W3LiO8 in P-1, No. 2 was studied in ML-r2SCAN meta-GGA (remark: without LO-TO splitting), where its top optical phonon equals 866 cm⁻¹.
Within ML-r2SCAN+rVV10, SnAgNd3Te7 in P-3m1, No. 164 (remark: without LO-TO splitting) is found to have a top optical phonon of 171 cm⁻¹.
Within ML-r2SCAN meta-GGA, Cr7Mn4Sc8HfS24 in P-31c, No. 163 (remark: without LO-TO splitting) is found to have a top optical phonon of 361 cm⁻¹.
TlGeCl3 in R3m was studied in ML-r2SCAN+rVV10 (remark: without LO-TO splitting), where its top optical phonon equals 244 cm⁻¹.
AlY3 in Pm-3m, No. 221 was studied in ML-r2SCAN meta-GGA (remark: without LO-TO splitting), where its top optical phonon equals 193 cm⁻¹.
TiCu2Te3 in C2/m, No. 12 was studied in ML-r2SCAN meta-GGA (remark: without LO-TO splitting), where its top optical phonon equals 264 cm⁻¹.
Zn5Te4Se in R3m was studied in ML-r2SCAN+rVV10 (remark: without LO-TO splitting), where its top optical phonon equals 221 cm⁻¹.
Within ML-r2SCAN+rVV10, Al2MgGeP4 in I-4, No. 82 (remark: without LO-TO splitting) is found to have a top optical phonon of 440 cm⁻¹.
Within ML-r2SCAN+U, Ba4TaV3S8N8O24 in C2/c (remark: without LO-TO splitting) is found to have a top optical phonon of 1452 cm⁻¹.
Within ML-r2SCAN meta-GGA, Pb4NpBaCsSe2O6 in C2, No. 5 (remark: without LO-TO splitting) is found to have a top optical phonon of 585 cm⁻¹.
Within ML-r2SCAN meta-GGA, Ba5Zr3F22 in Pmn21 (remark: without LO-TO splitting) is found to have a top optical phonon of 566 cm⁻¹.
AuK2PO4 in C2/m, No. 12 was studied in ML-r2SCAN meta-GGA (remark: without LO-TO splitting), where its top optical phonon equals 1117 cm⁻¹.